Neural-network predictions for real and hypothetical materials (not calculations):

a-Ta-Bi-O (cation ratio Ta:Bi = 82:18) was studied in ML-r²SCAN+rVV10 (remark: a learned potential made the glass), where its formation energy equals -2.81 eV/atom.
Within ML-r2SCAN meta-GGA, W-B-Ti-Co metallic glass (38 at.% B, 9 at.% Ti and 7 at.% Co, balance W) (remark: a learned potential made the glass) is found to have a formation energy of -0.07 eV/atom.
a-B<sub>15.5</sub>Hf<sub>14.4</sub>Si<sub>7</sub>O<sub>56.7</sub>N<sub>6.3</sub> was studied in ML-r²SCAN+rVV10 (remark: a learned potential made the glass), where its formation energy equals -2.88 eV/atom.
a-Te-As-Sb-Ge (34 at.% As, 9 at.% Sb and 7 at.% Ge, balance Te) was studied in ML-r²SCAN+rVV10 (remark: a learned potential made the glass), where its formation energy equals 0.09 eV/atom.
a-Se-Al-Sb (30 at.% Al and 17 at.% Sb, balance Se) was studied in ML-r²SCAN+rVV10 (remark: a learned potential made the glass), where its formation energy equals -0.68 eV/atom.
amorphous germanium niobium titanium oxide (Ge<sub>0.6</sub>Nb<sub>0.32</sub>Ti<sub>0.08</sub>O<sub>2.16</sub>) was studied in ML-r²SCAN+rVV10 (remark: a learned potential made the glass), where its formation energy equals -2.22 eV/atom.
Within ML-r²SCAN+rVV10, a-S-Te-As (11 at.% Te and 4 at.% As, balance S) (remark: a learned potential made the glass) is found to have a formation energy of 0.11 eV/atom.
amorphous boron aluminum germanium oxide (B<sub>0.4</sub>Al<sub>0.4</sub>Ge<sub>0.2</sub>O<sub>1.6</sub>) was studied in ML-r²SCAN+rVV10 (remark: a learned potential made the glass), where its formation energy equals -2.57 eV/atom.
a-Ta-Si (44 at.% Si, balance Ta, ρ = 2.021 g/cm³) was studied in ML-r²SCAN+rVV10 (remark: a learned potential made the glass), where its formation energy equals -0.14 eV/atom.
Within ML-r²SCAN+rVV10, a-Se-Te-Sb-Ge (36 at.% Te, 16 at.% Sb and 10 at.% Ge, balance Se) (remark: a learned potential made the glass) is found to have a formation energy of -0.06 eV/atom.
Within ML-r²SCAN+rVV10, a-Te-Ca-Se (23 at.% Ca and 7 at.% Se, balance Te) (remark: a learned potential made the glass) is found to have a formation energy of -0.45 eV/atom.
a-Se-Si (7 at.% Si, balance Se) was studied in ML-r²SCAN+rVV10 (remark: a learned potential made the glass), where its formation energy equals -0.01 eV/atom.